# ML estimates for materials that may not exist (not calculations)

Calculations on the PbHfO3/Ba0.5Ca0.5ZrO3 heterojunction, (001) orientation, at the in-plane lattice constant of Ca0.5Pb0.5HfO3 with an ML model of a dielectric-dependent hybrid+SOC (remark: this method failed a lab check) yield a CBO (Ba0.5Ca0.5ZrO3 relative to PbHfO3) of 0.98 eV.
With an ML model of a dielectric-dependent hybrid+SOC, we obtain for the YInO3/PbZr0.75Sn0.25O3 heterojunction, (001) orientation, at the in-plane lattice constant of SrSnO3 (remark: this method failed a lab check) a CBO (PbZr0.75Sn0.25O3 relative to YInO3) of -0.96 eV.
With an ML model of a dielectric-dependent hybrid+SOC, we obtain for β-Al0.75Ga1.25O3/β-AlIn0.5Ga0.5O3 on β-Ga2O3(010) (remark: this method failed a lab check) a CBO (β-AlIn0.5Ga0.5O3 relative to β-Al0.75Ga1.25O3) of -0.74 eV.
Calculations on the Sr0.5Pb0.5SnO3/BiSc0.5Lu0.5O3 heterojunction, (001) orientation, at the in-plane lattice constant of LaAl0.25Y0.75O3 with an ML model of a dielectric-dependent hybrid+SOC (remark: this method failed a lab check) yield a CBO (BiSc0.5Lu0.5O3 relative to Sr0.5Pb0.5SnO3) of 0.82 eV.